formula	method	remark	result
lanthanum chromite (001)/Ba3Nb2O8(01-12) heterojunction	ML-r2SCAN+rVV10 with HSE06 band edges	-	valence-band offset (LaCrO3 minus Ba3Nb2O8) 1.49 eV
titanium dioxide (101) [P42/mnm]/gallium antimonide (110) heterojunction	ML-r2SCAN+rVV10 with HSE06 band edges	-	valence-band offset (TiO2 minus GaSb) -2.90 eV
trigonal lanthanum oxide (0001)/trigonal silica(10-11) heterojunction, fit 3	ML-r2SCAN+rVV10 with HSE06 band edges	-	valence-band offset (La2O3 minus SiO2) 1.80 eV
lanthanum scandate (001)/holmium oxide (110) heterojunction	ML-r2SCAN+rVV10 with HSE06 band edges	4f levels left out	valence-band offset (LaScO3 minus Ho2O3) 0.11 eV